{"compound": "BaPdPtZn2", "space_group": "P4/nmm", "method": "ML-DFT-r2SCAN", "Poisson coefficient": 0.366}
{"compound": "Ag₂MgNi₂", "space_group": "P4/mbm", "method": "ML-DFT-r2SCAN", "Poisson coefficient": 0.339}
{"compound": "GePt₅Sc", "space_group": "P4/mmm", "method": "ML-DFT-r2SCAN", "Poisson coefficient": 0.324}
{"compound": "IrMg₄O₈Ru", "space_group": "C2/m", "method": "ML-DFT-r2SCAN", "Poisson coefficient": 0.308}
{"compound": "Ca₂MoNbO₆", "space_group": "P1̄", "method": "ML-r²SCAN+U", "Poisson coefficient": 0.297}
{"compound": "Li2UO4", "space_group": "Cmmm", "method": "ML-DFT-r2SCAN", "Poisson coefficient": 0.250}
{"compound": "Cr₃Cu₂MgO₈", "space_group": "Amm2", "method": "ML-r²SCAN+U", "Poisson coefficient": 0.329}
{"compound": "Au₃O", "space_group": "C2/m", "method": "ML-DFT-r2SCAN", "Poisson coefficient": 0.420}
{"compound": "P₂Zr", "space_group": "P4/nmm", "method": "ML-DFT-r2SCAN", "Poisson coefficient": 0.295}
{"compound": "Ca₈Cs₈Sb₁₀SnZn₂", "space_group": "P1̄", "method": "ML-r²SCAN+rVV10", "Poisson coefficient": 0.262}
{"compound": "Ga₂La₃Zn₄", "space_group": "C2/m", "method": "ML-DFT-r2SCAN", "Poisson coefficient": 0.258}
{"compound": "AlLa₄Sn₃", "space_group": "Pmm2", "method": "ML-DFT-r2SCAN", "Poisson coefficient": 0.259}
{"compound": "Sr2Ti3O8", "space_group": "C2/m", "method": "ML-DFT-r2SCAN", "Poisson coefficient": 0.328}
{"compound": "Au₆HfPd", "space_group": "P4/mmm", "method": "ML-DFT-r2SCAN", "Poisson coefficient": 0.411}
{"compound": "O₄S₃Sr₄", "space_group": "Pm", "method": "ML-DFT-r2SCAN", "Poisson coefficient": 0.296}
{"compound": "Al₄CrPdZn₂", "space_group": "Amm2", "method": "ML-DFT-r2SCAN", "Poisson coefficient": 0.267}
{"compound": "Fe₄MnSn", "space_group": "F4̄3m", "method": "ML-DFT-r2SCAN", "Poisson coefficient": 0.289}
{"compound": "CrLaRu₄", "space_group": "F4̄3m", "method": "ML-DFT-r2SCAN", "Poisson coefficient": 0.427}
{"compound": "Ca₂InZn₂", "space_group": "C2/m", "method": "ML-DFT-r2SCAN", "Poisson coefficient": 0.268}
{"compound": "AuPSr₂", "space_group": "R3̄m", "method": "ML-r²SCAN+rVV10", "Poisson coefficient": 0.265}
{"compound": "Ge₉Ni₁₂Rh₁₅Ta", "space_group": "P3m1", "method": "ML-DFT-r2SCAN", "Poisson coefficient": 0.344}
{"compound": "HoLiO₁₂P₄", "space_group": "C2/c", "method": "ML-DFT-r2SCAN", "Poisson coefficient": 0.233}
{"compound": "MgBi2", "space_group": "C2/m", "method": "ML-r²SCAN+rVV10", "Poisson coefficient": 0.373}
{"compound": "In5CuNi5Pt6", "space_group": "P4/nmm", "method": "ML-DFT-r2SCAN", "Poisson coefficient": 0.365}
{"compound": "Cr2Ag3Bi4", "space_group": "P63/mmc", "method": "ML-DFT-r2SCAN", "Poisson coefficient": 0.368}
{"compound": "Cs₄CuKO₂S", "space_group": "P4/mmm", "method": "ML-DFT-r2SCAN", "Poisson coefficient": 0.320}
{"compound": "Ga₂Sc₄Y₃", "space_group": "C2/m", "method": "ML-DFT-r2SCAN", "Poisson coefficient": 0.254}
{"compound": "CoSiTe₄", "space_group": "P3̄m1", "method": "ML-r²SCAN+rVV10", "Poisson coefficient": 0.324}
{"compound": "Ir₈Sn₄Y₃", "space_group": "P6₃mc", "method": "ML-DFT-r2SCAN", "Poisson coefficient": 0.323}
{"compound": "CrZn3(ZrO3)4", "space_group": "C2", "method": "ML-DFT-r2SCAN", "Poisson coefficient": 0.341}
{"compound": "Cl₃LiSTi", "space_group": "P3̄", "method": "ML-r²SCAN+rVV10", "Poisson coefficient": 0.263}
{"compound": "InIr₂Ni₃Pt₂", "space_group": "Cm", "method": "ML-DFT-r2SCAN", "Poisson coefficient": 0.334}